Estimated by a model fitted to DFT

At the ML-estimated r2SCAN meta-GGA level, Cd migration by the interstitial mechanism in BN [F-43m] (zinc-blende, charge +1) shows a migration barrier of 1.02 eV.

According to ML-predicted HSE06 hybrid DFT, diffusion of O-site P via O vacancies in bixbyite Y₂O₃ (q=-1) has a migration barrier of 3.05 eV.

According to ML-HSE06 hybrid DFT, the complex formed by Al-site C and Al-site Nb in alpha-Al₂O₃ [R3̄c] has a binding energy Eb (C_Al′ + Nb_Al• → (C_Al–Nb_Al)×, > 0 is attractive) of 2.21 eV.

According to estimated r2SCAN meta-GGA, migration of the W interstitial in zincblende ZnSe (q=+4) has a migration barrier of 1.38 eV.

According to ML-estimated HSE06 hybrid DFT, the complex formed by the Co interstitial and the H interstitial in zincblende SiGe [F4̄3m] (an ordered alloy) has a binding energy Eb (neutral pair from neutral constituents, > 0 is attractive) of 1.68 eV.

At the ML-HSE06 hybrid DFT level, As on N's site next to interstitial O in wurtzite GaN [P63mc] shows a binding energy Eb (As_N× + Oᵢ′′ → (As_N–Oᵢ)′′, > 0 is attractive) of 0.2 eV.

At the ML-predicted HSE06 hybrid DFT level, the complex formed by Hf-site Mo and O-site S in ferroelectric orthorhombic HfO₂ (remark: shallow levels aren't counted) shows a (6+/4+) CTL above the VBM of 1.01 eV.

According to ML-estimated HSE06 hybrid DFT, the complex formed by Ga-site Zr and the C interstitial in monoclinic Ga₂O₃ has a binding energy Eb (Zr_Ga• + Cᵢ•• → (Zr_Ga–Cᵢ)•••, > 0 is attractive) of -0.8 eV.